# Neural-network predictions for real and hypothetical materials

Calculations on Mg27PoS26 (P3m1) with ML-r²SCAN yield an estimated bandgap of 2.2 eV.